Machine-learning estimates, not calculations

gallium antimonide-I, Ga-site Be complexed with Co in an interstitial position; surrogate HSE06; binding energy (positive if they attract) (Be_Ga(-1) + Co_i(+1) → Be_Ga–Co_i(0)): 0.39 eV
zinc-blende Si0.5Ge0.5 [F-43m], Si-site K complexed with Si-site Sb, ordered alloy phase; surrogate HSE06; binding energy (positive if they attract) (K_Si(-3) + Sb_Si(+1) → K_Si–Sb_Si(-2)): 0.65 eV
monoclinic zirconia [P2_1/c], Zr-site Be complexed with Zr-site Re; surrogate HSE06 (remark: shallow levels aren't counted); transition level above valence band (+1/0): 2.67 eV
C (carbon) [Fd-3m], Bi on a lattice site complexed with Sn on a lattice site; ML-estimated HSE06; binding energy (positive if they attract) (between neutral defects): -1.32 eV
hexagonal lanthanum oxide [P-3m1], La-site Be complexed with La-site Hf; surrogate HSE06; binding energy (positive if they attract) (Be_La(+1) + Hf_La(+1) → Be_La–Hf_La(+2)): 0.43 eV
alpha-quartz germanium dioxide, O-site C complexed with an O vacancy; ML-HSE06; binding energy (positive if they attract) (C_O(-2) + v_O(0) → C_O–v_O(-2)): 1.06 eV
wurtzite gallium nitride [P6_3mc], H in an interstitial position complexed with Li in an interstitial position; ML-predicted HSE06 (remark: shallow levels aren't counted); transition level below conduction band (+2/0): 0.99 eV
Cu2O (cuprous oxide) [Pn-3m], migration of the Mn interstitial, cuprite, q=+2; ML-r2SCAN; migration barrier: 0.44 eV
LiTaO3 (lithium tantalate) [R3c], migration of the Ni interstitial, rhombohedral, q=+1; ML-predicted HSE06; migration barrier: 1.13 eV
zircon-type ZrSiO4, Zr-site B complexed with Si-site P; surrogate HSE06; binding energy (positive if they attract) (B_Zr(-1) + P_Si(-1) → B_Zr–P_Si(-2)): 1.01 eV
zinc-blende ZnS [F-43m], Sb on Zn's site next to interstitial N; ML-predicted HSE06 (remark: shallow levels aren't counted); transition level below conduction band (+2/+1): 3.16 eV
rock-salt magnesium oxide, Mg-site B complexed with Mg-site Ge; ML-HSE06 (remark: shallow levels aren't counted); transition level above valence band (+3/+1): 3.58 eV
CaF2 (calcium fluoride) [Fm-3m], Sc–vacancy pair moving on the Ca sublattice, fluorite-type, q=-1; surrogate r2SCAN; migration barrier: 2.44 eV
β-Ga2O3 [C2/m], Cu on Ga's site next to Mg on Ga's site; ML-predicted HSE06; binding energy (positive if they attract) (Fermi level at mid-gap): -0.23 eV
InGaZnO4 (IGZO) [P2/m], Zn-site Ba complexed with O-site F, ordered alloy phase; ML-predicted HSE06; binding energy (positive if they attract) (Ba_Zn(+1) + F_O(+1) → Ba_Zn–F_O(+2)): 0.14 eV
zinc-blende gallium arsenide, As-site F complexed with a Ga vacancy; surrogate HSE06; binding energy (positive if they attract) (between neutral defects): 3.29 eV
ceria (CeO2), Ce-site Sc complexed with Fe in an interstitial position; estimated HSE06 (remark: shallow levels aren't counted); transition level above valence band (0/-1): 3.2 eV
alpha-germanium, As on a lattice site complexed with Se on a lattice site; ML-estimated HSE06; binding energy (positive if they attract) (As_Ge(+1) + Se_Ge(+2) + 2 e⁻ → As_Ge–Se_Ge(+1)): 0.42 eV
ordered Hf0.5Zr0.5O2 [Pc], Zr-site As complexed with Zr-site Y, ordered alloy phase; ML-estimated HSE06 (remark: shallow levels aren't counted); transition level below conduction band (-2/-4): 0.71 eV
4H-silicon carbide, Si antisite on the C site complexed with Si-site Sn; estimated HSE06 (remark: shallow levels aren't counted); transition level above valence band (+1/0): 0.58 eV
monoclinic hafnium oxide [P2_1/c], O-site N complexed with Hf-site Sc; estimated HSE06; binding energy (positive if they attract) (N_O(+4) + Sc_Hf(-1) → N_O–Sc_Hf(+3)): 1.47 eV
cubic BAs [F-43m], Mg on B's site next to interstitial Co; ML-estimated HSE06; binding energy (positive if they attract) (Fermi level at the valence band's top): 0.81 eV
2H-aluminum nitride, Al-site Ge complexed with Al-site La; ML-HSE06 (remark: shallow levels aren't counted); transition level above valence band (+1/-1): 4.61 eV
cassiterite (tin dioxide), Sn-site As complexed with Sn-site In; surrogate HSE06 (remark: shallow levels aren't counted); transition level above valence band (+1/0): 0.33 eV
bixbyite In2O3 [Ia-3], Ga on O's site next to interstitial Cl; ML-predicted HSE06; binding energy (positive if they attract) (Ga_O(-1) + Cl_i(+1) → Ga_O–Cl_i(0)): 1.09 eV
HfSiO4 (hafnium silicate) [I4_1/amd], Hf-site C complexed with O-site C; ML-predicted HSE06; binding energy (positive if they attract) (C_Hf(0) + C_O(0) → C_Hf–C_O(0)): 3.43 eV
alpha-alumina [R-3c], Al-site B complexed with K in an interstitial position; estimated HSE06 (remark: shallow levels aren't counted); transition level below conduction band (+2/+1): 7.47 eV
Y2O3 [Ia-3], Sc migration by the interstitial mechanism, bixbyite, charge +3; ML-r2SCAN; migration barrier: 1.73 eV
WS2 (tungsten disulfide) [P6_3/mmc], migration of the Sn interstitial, bulk 2H, q=+4; ML-r2SCAN; migration barrier: 1.69 eV
diamond cubic silicon [Fd-3m], C in an interstitial position complexed with Li in an interstitial position; estimated HSE06 (remark: shallow levels aren't counted); transition level above valence band (0/-1): 1.05 eV
zinc-blende indium phosphide, In-site As complexed with In-site Ta; ML-predicted HSE06 (remark: shallow levels aren't counted); transition level below conduction band (+1/0): 0.15 eV
anatase TiO2 [I41/amd], N on O's site next to Zr on Ti's site; ML-HSE06 (remark: shallow levels aren't counted); transition level below conduction band (+7/+5): 2.26 eV